Task: estimate the ML-r2SCAN+U result for Li2ZnPS4 in #119.
Answer: modulus of elasticity in shear 18 GPa

Task: estimate the ML-DFT (r2SCAN) result for Be2Ga3As3Te2 in #160.
Answer: modulus of elasticity in shear 45 GPa

Task: estimate the ML-r2SCAN+rVV10 result for Cd3Rh2Sn3 in #71.
Answer: modulus of elasticity in shear 30 GPa

Q: What does ML-r2SCAN+rVV10 give for TaOsSb in #51?
A: The modulus of elasticity in shear is 59 GPa.

Task: estimate the ML-DFT (PBEsol) result for Cr2MnRu in #99.
Answer: modulus of elasticity in shear 119 GPa

Task: estimate the ML-r2SCAN+U result for Be3AlCrPO8 in P21/m.
Answer: modulus of elasticity in shear 100 GPa

Task: estimate the ML-DFT (r2SCAN) result for LiBSeS in #33.
Answer: modulus of elasticity in shear 38 GPa

Q: What does ML-r2SCAN+rVV10 give for Ba3Al3In5Te13Se5 in P4/nbm?
A: The modulus of elasticity in shear is 15 GPa.

Task: estimate the ML-DFT (r2SCAN) result for Sr3La3Si4 in #38.
Answer: modulus of elasticity in shear 31 GPa

Task: estimate the ML-DFT (r2SCAN) result for LaPdGa2Si in #44.
Answer: modulus of elasticity in shear 50 GPa

Q: What does ML-r2SCAN+rVV10 give for PdGa2Bi in #63?
A: The modulus of elasticity in shear is 20 GPa.

Task: estimate the ML-DFT (r2SCAN) result for Sr2CaAu4Ga3 in #115.
Answer: modulus of elasticity in shear 17 GPa